At the ML-r2SCAN, quasi-harmonic to first order level, ScMoC<sub>2</sub> (P-3m1, trigonal) shows a mean linear thermal expansion coefficient at room temperature from r2SCAN of 7 ppm/K.
At the ML-r2SCAN+U level, CaLaFeO<sub>4</sub> (C222<sub>1</sub>, orthorhombic) shows a direction-averaged coefficient of linear thermal expansion (CLTE) at room temperature of 11 ppm/K.
According to ML-r2SCAN, quasi-harmonic to first order, Ta<sub>2</sub>ZrC (P6<sub>3</sub>/mmc, hexagonal) has a mean linear thermal expansion coefficient at room temperature from r2SCAN of 5 ppm/K.
According to ML-r2SCAN, quasi-harmonic to first order, MgCdSi<sub>2</sub>As<sub>4</sub> (I-4, tetragonal) has a mean linear thermal expansion coefficient at room temperature from r2SCAN of 5 ppm/K.
At the ML-r2SCAN+U level, Cd<sub>3</sub>Ni<sub>2</sub>Mn<sub>3</sub>O<sub>8</sub> (C222, orthorhombic) shows a direction-averaged coefficient of linear thermal expansion (CLTE) at room temperature of 10 ppm/K.
According to ML-r2SCAN, quasi-harmonic to first order, Cs<sub>8</sub>AuTl<sub>3</sub>In<sub>8</sub> (R-3c, rhombohedral) has a mean linear thermal expansion coefficient at room temperature from r2SCAN of 29 ppm/K.
According to ML-r2SCAN, quasi-harmonic to first order, wakefieldite (YVO<sub>4</sub>) has a mean linear thermal expansion coefficient at room temperature from r2SCAN of 4 ppm/K.
At the ML-r2SCAN, quasi-harmonic to first order level, AlTi<sub>3</sub>N<sub>5</sub> (Pbam, orthorhombic) shows a mean linear thermal expansion coefficient at room temperature from r2SCAN of 9 ppm/K.
At the ML-r2SCAN, quasi-harmonic to first order level, Ga<sub>2</sub>SnS<sub>5</sub> (Pnma, orthorhombic) shows a mean linear thermal expansion coefficient at room temperature from r2SCAN of 11 ppm/K.
According to ML-r2SCAN, quasi-harmonic to first order, Os<sub>3</sub>IrSi<sub>4</sub> (R3, rhombohedral) has a mean linear thermal expansion coefficient at room temperature from r2SCAN of 4 ppm/K.
At the ML-r2SCAN, quasi-harmonic to first order level, CsKSb<sub>2</sub>O<sub>4</sub> (I4<sub>1</sub>cd, tetragonal) shows a mean linear thermal expansion coefficient at room temperature from r2SCAN of 22 ppm/K.
At the ML-r2SCAN, quasi-harmonic to first order level, ordered ZrSn<sub>0.125</sub>Ge<sub>0.875</sub> (P-1, triclinic) shows a mean linear thermal expansion coefficient at room temperature from r2SCAN of 9 ppm/K.
At the ML-r2SCAN, quasi-harmonic to first order level, RbRaP (F-43m, cubic) shows a mean linear thermal expansion coefficient at room temperature from r2SCAN of 18 ppm/K.
At the ML-r²SCAN level, GaCuO3 (Pnma) shows a direction-averaged coefficient of linear thermal expansion (CLTE) at room temperature of 8 ppm/K.
According to ML-r²SCAN, alpha-Eu<sub>2</sub>Mo<sub>3</sub>O<sub>12</sub> has a direction-averaged coefficient of linear thermal expansion (CLTE) at room temperature of 8 ppm/K.
According to ML-r2SCAN, quasi-harmonic to first order, ScTi<sub>4</sub>N<sub>5</sub> (Immm, orthorhombic) has a mean linear thermal expansion coefficient at room temperature from r2SCAN of 8 ppm/K.
According to ML-r2SCAN, quasi-harmonic to first order, RuP (Fm-3m, cubic) has a mean linear thermal expansion coefficient at room temperature from r2SCAN of 8 ppm/K.
At the ML-r²SCAN level, YSiBO<sub>5</sub> (P3<sub>1</sub>21, trigonal) shows a direction-averaged coefficient of linear thermal expansion (CLTE) at room temperature of 5 ppm/K.
At the ML-r2SCAN, quasi-harmonic to first order level, MnCu<sub>3</sub> (P4/nmm, tetragonal) shows a mean linear thermal expansion coefficient at room temperature from r2SCAN of 16 ppm/K.
According to ML-r²SCAN, LaY<sub>3</sub>Mn<sub>4</sub>Ni<sub>12</sub>Rh<sub>32</sub> (I4/mmm, tetragonal) has a direction-averaged coefficient of linear thermal expansion (CLTE) at room temperature of 10 ppm/K.
According to ML-r²SCAN, BaSrAuN (R3m, rhombohedral) has a direction-averaged coefficient of linear thermal expansion (CLTE) at room temperature of 16 ppm/K.
At the ML-r2SCAN+rVV10, quasi-harmonic to first order level, Ba<sub>3</sub>BiAs (P2<sub>1</sub>/c, monoclinic) shows a mean linear thermal expansion coefficient at room temperature from r2SCAN of 14 ppm/K.
According to ML-r2SCAN+rVV10, quasi-harmonic to first order, Mo<sub>4</sub>P<sub>3</sub> (Pnma, orthorhombic) has a mean linear thermal expansion coefficient at room temperature from r2SCAN of 7 ppm/K.
At the ML-r2SCAN, quasi-harmonic to first order level, Ga<sub>3</sub>S<sub>4</sub> (I4/mmm, tetragonal) shows a mean linear thermal expansion coefficient at room temperature from r2SCAN of 17 ppm/K.
At the ML-r2SCAN+rVV10 level, Li<sub>2</sub>ZrSe<sub>3</sub> (C2/m, monoclinic) shows a direction-averaged coefficient of linear thermal expansion (CLTE) at room temperature of 23 ppm/K.
At the ML-r2SCAN, quasi-harmonic to first order level, GdVO<sub>4</sub> (P6<sub>3</sub>/mmc, hexagonal) shows a mean linear thermal expansion coefficient at room temperature from r2SCAN of 3 ppm/K.
At the ML-r2SCAN+rVV10, quasi-harmonic to first order level, CaGeBi (Cmcm, orthorhombic) shows a mean linear thermal expansion coefficient at room temperature from r2SCAN of 19 ppm/K.
At the ML-r2SCAN, quasi-harmonic to first order level, MgCu4Sb2 (P4/mmm) shows a mean linear thermal expansion coefficient at room temperature from r2SCAN of 22 ppm/K.
At the ML-r²SCAN level, K6ZnIr2Pd3S7 (Pc) shows a direction-averaged coefficient of linear thermal expansion (CLTE) at room temperature of 19 ppm/K.
According to ML-r²SCAN, Ni3Ga (P63/mmc) has a direction-averaged coefficient of linear thermal expansion (CLTE) at room temperature of 12 ppm/K.
According to ML-r2SCAN, quasi-harmonic to first order, MgSiO<sub>3</sub> (R-3, rhombohedral) has a mean linear thermal expansion coefficient at room temperature from r2SCAN of 7 ppm/K.
At the ML-r²SCAN level, Hf<sub>3</sub>Ti<sub>2</sub>Si<sub>6</sub>P<sub>4</sub> (R-3m, rhombohedral) shows a direction-averaged coefficient of linear thermal expansion (CLTE) at room temperature of 9 ppm/K.